Estimated by a model fitted to DFT

estimated hybrid DFT (HSE06) gives Lu_Al–Zr_Al in α-aluminum oxide (remark: shallow levels aren't counted) a (0/-1) defect level above the top of the valence band of 6.93 eV.

estimated hybrid DFT (HSE06) gives Y_Ga–V_Ga in beta-gallium(III) oxide in #12 a pairing energy for Y_Ga^0 + V_Ga^+1 -> (Y_Ga-V_Ga)^+1 (> 0 is attractive) of 0.08 eV.

estimated hybrid DFT (HSE06) predicts that Be_i–Ni_i in rutile tin dioxide (remark: shallow levels aren't counted) has a (+1/0) defect level above the top of the valence band of 2.81 eV.

ML-estimated hybrid DFT (HSE06) gives Be_La–C_i in hexagonal lanthana a pairing energy for Be_La^-1 + C_i^+4 -> (Be_La-C_i)^+3 (> 0 is attractive) of 2.58 eV.

ML-predicted hybrid DFT (HSE06) predicts that La_Zr–Si_Zr in ordered Hf0.5Zr0.5O2 in #7 (ordered alloy) (remark: shallow levels aren't counted) has a (+1/0) defect level above the top of the valence band of 0.71 eV.

ML-estimated DFT (r2SCAN) gives molybdenum interstitial migration in tetragonal zirconium dioxide (q=+6) a migration barrier of 2.88 eV.

ML-hybrid DFT (HSE06) predicts that Y_Ga–Cu_i in alpha-gallium nitride (remark: shallow levels aren't counted) has a (+2/+1) defect level below the bottom of the conduction band of 2.61 eV.

surrogate hybrid DFT (HSE06) predicts that Mg on Sn's site next to Zr on Sn's site in α-SnO in P4/nmm has a pairing energy for Mg_Sn^-2 + Zr_Sn^0 -> (Mg_Sn-Zr_Sn)^-2 (> 0 is attractive) of 0.02 eV.